Key facts about NSr2Ga3
• ML-estimated volume per atom V₀: 21.5 Å³ per atom
Key facts about ZnAs0.1P1.9O6
• ML-estimated volume per atom V₀: 11.89 Å³ per atom